an ML model of the study of adsorption in HSE06 (starting from r²SCAN+rVV10's structures) predicts that the (100) surface plane of RbTc$_2$Sb$_2$ [C2/m, no. 12] has a CO adsorption energy (HSE06) of -0.5 eV.
ML-HSE06+SOC predicts that the Ge$_{1-x}$Sn$_x$ (x = 0.0625)–Si heterointerface, pseudomorphic on GaAs(110) (remark: this method failed a lab check) has a hole barrier from Ge$_{0.9375}$Sn$_{0.0625}$ into Si of 0.7 eV.
ML-r²SCAN with hybrid band edges predicts that amorphous Ru0.9Ta0.1O2.05 on GaN (remark: a learned potential made the glass; this method failed a lab check) has an electron barrier height of 0.4 eV.
ML-GGA-PBEsol gives Y$_3$Zr$_7$Ir$_4$ [C2/m, no. 12] an estimated energy gap of 0.0 eV.
ML-r²SCAN+rVV10 predicts that C$_4$H$_4$Al$_2$Br$_6$N$_2$ [P2$_1$/c, no. 14] has a formation energy per atom of -0.6 eV atom⁻¹.
ML-r²SCAN predicts that a neutral Sn vacancy in SrGa$_2$Sn$_2$ [I4/mmm, no. 139] (Sn-rich) has an E$_f$ of 0.3 eV.
ML-r²SCAN gives Y$_2$IrPd$_3$Ga$_4$ [P4mm, no. 99] a rigidity modulus of 23 GPa.
ML-r²SCAN+rVV10 with HSE06 band edges predicts that γ′-Cu$_3$Al(001)/tetragonal BaTiO$_3$(100) (remark: this method failed a lab check) has a Schottky barrier to the conduction band of 0.1 eV.
ML-r²SCAN+rVV10 gives amorphous Si67Co17Ti16 oxynitride with 22% N (remark: a learned potential made the glass) a formation energy E$_f$ of -2.4 eV atom⁻¹.
ML-DD-RSH-CAM gives Ga replacing Ge in Ge$_3$Si$_{13}$ [P1, no. 1] (remark: further charges may be stable) a (0/−) defect level above the top of the valence band of 0.0 eV.
ML-HSE predicts that FrBaInH6 [F-43m] has an estimated energy gap of 2.9 eV.
an ML model of a learned potential gives (Sc$_2$O$_3$)$_{0.42}$(SiO$_2$)$_{0.473}$(Al$_2$O$_3$)$_{0.107}$ glass a ρ of 3.2 g/cm³.
ML-r²SCAN+rVV10 predicts that W$_2$B(101) with a Re(0001) overlayer (remark: this method failed a lab check) has a work of separation W$_{sep}$ of 5.5 J/m².
ML-r²SCAN+rVV10 predicts that B-terminated MoB$_2$(0001) with a Ni(001) overlayer (remark: this method failed a lab check) has a work of separation W$_{sep}$ of 4.7 J/m².
ML-r²SCAN+D3 gives Ga$_7$Si$_{38}$S$_{55}$ glass (remark: a learned potential made the glass) an estimated electronic band gap ignoring tail states of 2.3 eV.
an ML model of the study of adsorption in HSE06 (starting from r²SCAN's structures) gives the (21-34) surface of Sc3Hf2N [R-3m] a hydrogen adsorption energy calculated with the HSE06 hybrid functional of -1.4 eV.
ML-r²SCAN predicts that the (011) surface of Y7Zr2S4N5 [Imm2] has a WF of 2.9 eV.
ML-r²SCAN+rVV10 predicts that Ag$_2$HgGeSe$_4$ [Pm, no. 6] has an ω$_p$ of 0.4 eV.
ML-r²SCAN gives the Cu host with Sb solute at T = 700 K a free energy of grain boundary segregation of -0.7 eV.
ML-r²SCAN predicts that Al$_{0.47}$Si$_{0.38}$La$_{0.15}$O$_{0.972}$N$_{0.479}$ glass (remark: a learned potential made the glass) has an energy of formation of -2.5 eV atom⁻¹.
ML-r²SCAN gives AgPd$_7$S$_8$ [P2/m, no. 10] an ω$_p$ of 1.4 eV.
ML-r²SCAN+rVV10 predicts that Hf$_{0.55}$Bi$_{0.45}$O$_{0.71}$N$_{0.71}$ glass (remark: a learned potential made the glass) has a ρ of 9.3 g/cm³.
ML-r²SCAN+rVV10 gives non-crystalline Ti$_{80}$B$_{20}$ (at.%, ρ = 2.394 g/cm³) (remark: a learned potential made the glass) a formation energy E$_f$ of 0.0 eV atom⁻¹.
ML-r²SCAN+rVV10 gives Hf$_{0.8}$B$_{0.2}$O$_{1.289}$N$_{0.407}$ glass (remark: a learned potential made the glass) a formation energy E$_f$ of -3.0 eV atom⁻¹.